Machine-learning estimates, not calculations

At the surrogate r2SCAN+rVV10 level, Pm-3m TbZn(100) on P42/mnm RuO2(101) shows a work of separation of 5.39 J/m². At the surrogate r2SCAN+rVV10 level, monoclinic Al2O3 (100) deposited on orthorhombic InGaN2 (100) [wurtzite (11-20)] shows a work of separation of 0.76 J/m². According to surrogate r2SCAN+rVV10, hexagonal Hf (0001) deposited on hexagonal Tb (0001) has a work of separation of 2.85 J/m². According to surrogate r2SCAN+rVV10, orthorhombic ZrGe2 (010) deposited on orthorhombic Cs2S3 (010) (remark: this method failed a lab check: work of separation) has a work of separation of 0.74 J/m². At the surrogate r2SCAN+rVV10 level, F-43m GaP(111)B on R-3m KYS2(0001) shows a work of separation of 0.69 J/m². At the surrogate r2SCAN+rVV10 level, Fm-3m CaSe(100) on Pm-3m Mg3NF3(100) shows a work of separation of 0.96 J/m². According to surrogate r2SCAN+rVV10, the Al (001)/CaCO3 (10−14) (calcite type) interface (remark: this method failed a lab check: a work of adhesion's change between two substrates) has a work of separation of 0.53 J/m². At the surrogate r2SCAN+rVV10 level, NaCl-type TbTe (100) deposited on tetragonal TiAl (101) shows a work of separation of 1.49 J/m². At the surrogate r2SCAN+rVV10 level, monoclinic BaBiO3 (111) deposited on chalcopyrite CuInTe2 (110) shows a work of separation of 1.13 J/m². According to surrogate r2SCAN+rVV10, P-6m2 WC(10-10) on Fm-3m Co2MnAl(110) has a work of separation of 4.58 J/m². According to surrogate r2SCAN+rVV10, the TiAl (101)/CdF2 (111) (fluorite type) interface (remark: this method failed a lab check: a work of adhesion's change between two substrates) has a work of separation of 1.93 J/m². According to surrogate r2SCAN+rVV10, P6/mmm Li3N(11-20) on Pnma Ca2Sn(001) has a work of separation of 1.16 J/m².